Calculated results with some random noise added

Q: What does approximate HSE06 give for the 1NN complex of an interstitial O atom with a single Zr atom replacing Hf in monoclinic HfO2?
A: The binding energy with the Fermi level at the host's own trapped hole's level is -0.06 eV.